1. Zr-Si-Hf-O glass (cation ratio Zr:Si:Hf = 69:20:11): ML-r2SCAN+rVV10 (remark: a learned potential made the glass) Young's modulus 124 GPa